Surrogate-model predictions

Q: What does ML-estimated r2SCAN+rVV10 give for HfSi(001) (Pnma) with an IrGe(011) (Pnma) overlayer?
A: The interfacial work of separation is 2.72 J m⁻².